Rough figures, taken from calculations and perturbed at random.

Next is Au-doped Cu at 450 K, where approximate r²SCAN puts the segregation energy at the deepest site at -0.69 eV.
System: Br-doped Au at 600 K; functional: approximate r²SCAN; segregation energy at the deepest site: about -0.47 eV.
The approximate r²SCAN result for the segregation energy at the deepest site of W-doped Pt at 750 K is -0.3 eV.
Question: For F-doped Mo at 600 K, what is the segregation energy at the deepest site in approximate r²SCAN? Answer: -3.4 eV.
Evaluating the segregation energy at the deepest site for Hg-doped Au at 650 K with approximate r²SCAN gives -0.37 eV.
Result for Zr in Mo at 500 K, approximate r²SCAN level, segregation energy at the deepest site: -1.0 eV.
For Be-doped Mo at 900 K, we find the approximate r²SCAN segregation energy at the deepest site to be -1.61 eV.
What does approximate r²SCAN give for the segregation energy at the deepest site of Pd-doped W at 400 K? -1.98 eV.
Using approximate r²SCAN, we find that the segregation energy at the deepest site for Hg-doped Ta at 450 K is -0.3 eV.
What does approximate r²SCAN give for the segregation energy at the deepest site of Cu-doped Ni at 600 K? -0.1 eV.
Based on approximate r²SCAN, the segregation energy at the deepest site for Cl-doped Ta at 900 K is estimated at about -2.9 eV.
Evaluating the segregation energy at the deepest site for Tc-doped Ru at 600 K with approximate r²SCAN gives about -0.3 eV.
The approximate r²SCAN value of the segregation energy at the deepest site for Cu-doped Pt at 500 K is about 0.04 eV.
Based on approximate r²SCAN, the segregation energy at the deepest site for Se in Mo at 750 K is estimated at -1.78 eV.
The approximate r²SCAN prediction for the segregation energy at the deepest site of Br in Ir at 400 K is about -2.0 eV.
